# Machine-learning estimates for materials that may not exist (not simulated directly)

| Formula | Method | Remark | Young's modulus [GPa] |
|---|---|---|---|
| amorphous Ta26.71Ti1.45Ga0.87O70.97 | ML-r2SCAN+rVV10 | a learned potential made the glass | 91 |
| amorphous Si21.2K9.6P6.3O62.9 | ML-r2SCAN+rVV10 | a learned potential made the glass | 37.5 |
| amorphous SiB5.286N0.857 (mass density 1.791 g cm⁻³) | ML-r2SCAN+rVV10 | a learned potential made the glass | 132 |
| amorphous aluminum-carbon-nitrogen-hydrogen (37 at.% Al, 19 at.% C, 31 at.% N and 13 at.% H, mass density 2.392 g cm⁻³) | ML-r2SCAN+rVV10 | a learned potential made the glass | 215 |